Machine-learning estimates, not calculations

{"compound": "hexagonal Ti(10-10) on rhombohedral BaTiF6(01-12)", "method": "ML-predicted r2SCAN+rVV10", "remark": "this method failed a lab check: work of separation", "work of interfacial separation [J m⁻²]": 1.55}
{"compound": "Fe(110)/Y2SiO5(−111) (X2 oxyorthosilicate type) interface", "method": "ML-predicted r2SCAN+rVV10", "remark": "this method failed a lab check: a work of adhesion's change between two substrates", "work of separation (WoS) [J m⁻²]": 1.38}
{"compound": "delafossite PtCoO2(0001) on cubic YPt3(100)", "method": "ML-predicted r2SCAN+rVV10", "work of interfacial separation [J m⁻²]": 4.88}
{"compound": "cubic YZn(111) on hexagonal NbSi2(0001)", "method": "ML-predicted r2SCAN+rVV10", "work of interfacial separation [J m⁻²]": 3.17}
{"compound": "orthorhombic Co2Si(001) on tetragonal TiSb2(112)", "method": "ML-predicted r2SCAN+rVV10", "work of interfacial separation [J m⁻²]": 2.32}
{"compound": "Pd(001)/LiNbO3(11−20) (lithium niobate type) interface", "method": "ML-predicted r2SCAN+rVV10", "remark": "this method failed a lab check: a work of adhesion's change between two substrates", "work of separation (WoS) [J m⁻²]": 1.04}
{"compound": "Fd-3m SrPd2(110) on P-3m1 Ti2O(01-11)", "method": "ML-predicted r2SCAN+rVV10", "work of interfacial separation [J m⁻²]": 2.46}
{"compound": "rhombohedral NaBiO3(0001) on palmierite-type Ba3P2O8(0001)", "method": "ML-predicted r2SCAN+rVV10", "work of interfacial separation [J m⁻²]": 0.93}